| compound | space group | system | functional | remark | result |
|---|---|---|---|---|---|
| Ti2B3 | P63/mmc | neutral Ti vacancy, Ti-rich | ML-r2SCAN | - | formation energy E_f 4.92 eV |
| monoclinic Cd1 Ge1 In2 S1 Te3(001) surface | Cm | - | ML-r2SCAN+rVV10 | - | surface energy γ 0.37 J m-2 |
| tetragonal Br5 Cs2 O1 Pa1(101) surface | I4mm | - | an ML model of the study of adsorption in HSE06 (starting from r2SCAN's structures) | - | N adsorption energy (HSE06) 2.48 eV |
| ZnS0.625Te0.375/Ge on AlAs0.875Sb0.125(001) | - | - | ML-HSE06+SOC | this method failed a lab check | conduction band offset E_c(Ge) − E_c(ZnS0.625Te0.375) -0.29 eV |
| Ga7AlN8 | F-43m | Mg on Al's site | ML-HSE06 | further charges may be stable | ε(0/1-) − E_v 0.29 eV |
| a-Si0.71Sc0.18La0.11O1.15N0.47 | - | - | ML-HSE06 | a learned potential made the glass | predicted electronic gap counting tail states 4.44 eV |
| Sc(10-10) contact to single-layer PtS2 | - | - | ML-r2SCAN+rVV10 | - | unrelaxed W_sep 6.65 J m-2 |
| amorphous Si37Ca29B27Al7 oxide | - | - | ML-r2SCAN+rVV10 | a learned potential made the glass | formation energy -3.02 eV/atom |